Machine-learning estimates, not calculations

ScSb(100) [Fm-3m] covered by HoTe(100) [Fm-3m] / ML-predicted r²SCAN+rVV10 / interfacial work of separation 1.3 J/m2
ZrTe(10-10) [P-6m2] covered by YB$_2$(10-10) [P6/mmm] / ML-predicted r²SCAN+rVV10 / interfacial work of separation 1.7 J/m2
SrMg$_2$N$_2$(0001) [P-3m1] covered by CuAu$_3$(111) [Pm-3m] / ML-predicted r²SCAN+rVV10 (remark: this method failed a lab check: work of separation) / interfacial work of separation 1.4 J/m2
Mo$_2$N(001) [I4$_1$/amd] covered by PdHg(101) [P4/mmm] / ML-predicted r²SCAN+rVV10 / interfacial work of separation 2.5 J/m2
TiCoSb(110) [F-43m] covered by BaWO$_4$(001) [I4$_1$/a] / ML-predicted r²SCAN+rVV10 / interfacial work of separation 0.8 J/m2
ThOTe(001) [P4/nmm] covered by ZnTe(100) [F-43m] / ML-predicted r²SCAN+rVV10 / interfacial work of separation 0.4 J/m2
Au(001) on N-ended Ta2N(0001) (ε-Fe2N structure) / ML-predicted r²SCAN+rVV10 (remark: this method has passed no lab check, and failed one on pairs that react) / interfacial work of separation 1.5 J/m2
ZrN(100) [Fm-3m] covered by Li(100) [Im-3m] / ML-predicted r²SCAN+rVV10 / interfacial work of separation 1.5 J/m2
La(0001) [P6$_3$/mmc] covered by Tb(10-11) [P6$_3$/mmc] / ML-predicted r²SCAN+rVV10 / interfacial work of separation 1.9 J/m2
MgRh$_2$O$_4$(111) [Fd-3m] covered by NbSe$_2$(0001) [P6$_3$/mmc] / ML-predicted r²SCAN+rVV10 (remark: this method failed a lab check: work of separation) / interfacial work of separation 1.5 J/m2
TbMg(100) [Pm-3m] covered by MoB$_2$(10-14) [R-3m] / ML-predicted r²SCAN+rVV10 / interfacial work of separation 3.3 J/m2
Fm-3m LaMg3(111) on P63/mmc Er(0001) / ML-predicted r²SCAN+rVV10 / interfacial work of separation 2 J/m2
Bi$_4$Te$_3$(01-15) [R-3m] covered by Ni(100) [Fm-3m] / ML-predicted r²SCAN+rVV10 (remark: this method failed a lab check: work of separation) / interfacial work of separation 2.4 J/m2
Ce(111)–TaN-ended TaN(11−21) (ε-TaN type) interface / ML-predicted r²SCAN+rVV10 (remark: this method has passed no lab check, and failed one on pairs that react) / interfacial work of separation 3.4 J/m2
SiGe(110) [F-43m] covered by Sb$_2$S$_3$(100) [Pnma] / ML-predicted r²SCAN+rVV10 / interfacial work of separation 1 J/m2
GeO$_2$(100) [P4$_2$/mnm] covered by LaRh$_2$(110) [Fd-3m] / ML-predicted r²SCAN+rVV10 (remark: this method failed a lab check: work of separation) / interfacial work of separation 2 J/m2
NiSi$_2$(111) [Fm-3m] covered by VNi$_3$(101) [I4/mmm] / ML-predicted r²SCAN+rVV10 / interfacial work of separation 4.7 J/m2
NiGe(101) [Pnma] covered by Sc$_2$C(01-11) [P-3m1] / ML-predicted r²SCAN+rVV10 / interfacial work of separation 3 J/m2
BaF$_2$(110) [Fm-3m] covered by YPt$_2$(110) [Fd-3m] / ML-predicted r²SCAN+rVV10 (remark: this method failed a lab check: work of separation) / interfacial work of separation 1.4 J/m2
SrZn$_2$As$_2$(10-11) [P-3m1] covered by Ru$_2$Si(001) [Pnma] / ML-predicted r²SCAN+rVV10 (remark: this method failed a lab check: work of separation) / interfacial work of separation 1.7 J/m2
NdRhO$_3$(100) [Pnma] covered by AlP(110) [F-43m] / ML-predicted r²SCAN+rVV10 / interfacial work of separation 2.5 J/m2
Fm-3m YP(100) on Pm-3m BaNbO3(110) / ML-predicted r²SCAN+rVV10 / interfacial work of separation 1.1 J/m2
I-43d Y2C3(100) on Immm V3B4(001) / ML-predicted r²SCAN+rVV10 / interfacial work of separation 2.9 J/m2
CuGaTe$_2$(110) [I-42d] covered by Mo$_3$B$_2$(100) [P4/mbm] / ML-predicted r²SCAN+rVV10 (remark: this method failed a lab check: work of separation) / interfacial work of separation 2.5 J/m2
HfRu(110) [Pm-3m] covered by NbP(101) [I4$_1$md] / ML-predicted r²SCAN+rVV10 / interfacial work of separation 3.8 J/m2
CaS(100) [Fm-3m] covered by CsPbF$_3$(110) [Pm-3m] / ML-predicted r²SCAN+rVV10 / interfacial work of separation 0.7 J/m2
Ta(111) [Im-3m] covered by FePt(101) [P4/mmm] / ML-predicted r²SCAN+rVV10 / interfacial work of separation 4.4 J/m2
Mo(100) [Im-3m] covered by NiB(010) [Cmcm] / ML-predicted r²SCAN+rVV10 / interfacial work of separation 3.9 J/m2
Co$_2$MnSi(110) [Fm-3m] covered by AuSn(10-11) [P6$_3$/mmc] / ML-predicted r²SCAN+rVV10 / interfacial work of separation 2.4 J/m2
CuRhO$_2$(10-11) [R-3m] covered by CuAl$_2$(101) [I4/mcm] / ML-predicted r²SCAN+rVV10 (remark: this method failed a lab check: work of separation) / interfacial work of separation 3.1 J/m2
Ga(111) [Cmce] covered by W$_2$C(101) [Pbcn] / ML-predicted r²SCAN+rVV10 / interfacial work of separation 3.6 J/m2
GeSe(100) [Pnma] covered by RuAl$_2$(001) [Fddd] / ML-predicted r²SCAN+rVV10 / interfacial work of separation 1 J/m2